Estimates for ideal, clean interfaces

ML-r2SCAN+rVV10 gives Ca(001) on YF3(111) (β-YF3 structure) (remark: this method failed a lab check: a work of adhesion's change between two substrates) a work of separation W_sep of 1.01 J m-2.
ML-r2SCAN+rVV10 predicts that a C2/c Pd₅B₂(100)/P6₃/mmc Ti(101̄1) stack has a work of separation W_sep of 4.52 J m-2.
ML-r2SCAN+rVV10 gives Li(110) on Al2O3(0001) (corundum structure) (remark: this method failed a lab check: a work of adhesion's change between two substrates) a work of separation W_sep of 1.96 J m-2.
ML-r2SCAN+rVV10 gives a Fm3̄m Pb(111)/Pbcn FeAl₃Si₂(001) stack a work of separation W_sep of 1.69 J m-2.
ML-r2SCAN+rVV10 predicts that a Pm3̄m SrHg(111)/Pm3̄m FeNi₃(111) stack has a work of separation W_sep of 2.19 J m-2.
ML-r2SCAN+rVV10 gives a Fd3̄m TiW(111) [bcc (111)]/Pm3̄m YMg(100) stack a work of separation W_sep of 3.31 J m-2.
ML-r2SCAN+rVV10 predicts that an I4/mmm VNi₃(001)/Pa3̄ ZnSe₂(110) stack (remark: this method failed a lab check: work of separation) has a work of separation W_sep of 2.99 J m-2.
ML-r2SCAN+rVV10 predicts that the Pd(111)/polar orthorhombic hafnia-type HfO₂(100) interface (remark: this method failed a lab check: a work of adhesion's change between two substrates) has a work of separation W_sep of 1.32 J m-2.